In1 K2 Na1 P2 (Ibam, #72), (001)-oriented surface by ML-r2SCAN+rVV10 -> ionization energy 2.2 eV